1. Ca4Ru3O10 (I4/mmm): ML-r2SCAN volume 12.0 Å³/atom
2. B14H15BrClN3Pd3 (P-1): ML-r2SCAN+rVV10 volume 10.7 Å³/atom